Estimates, from a fitted model

For each compound: ML-estimated band gap [eV]; ML-estimated thermal conductivity [W/m·K]
BiLiOS: 1.39, 1.42
Gd₀.₈Sc₁.₂Se₃: 1.19, 1.23
ZrPtS₃ (space group No. 148): 1.30, 7.0
Ge₀.₂₂TePb₀.₇₈: 0.30, 1.18
Cd0.86Y0.14O (space group Fm-3m): 2.70, 2.93
Cs₃Nb₉(GeO₈)₄: 3.59, 1.80
Ba₂Ta₂ZnO₈ (space group No. 14): 4.21, 1.53
Ga₂TeSe₃.₄S₀.₆: 1.88, 1.03